Neural-network predictions for known or invented materials:

[ML-r2SCAN shifted to the HSE06 gap] ordered Ba0.5Ca0.5Ti2ZnO6 (P2_12_12_1): predicted onset energy in excess of the band gap E_g = 0.182 eV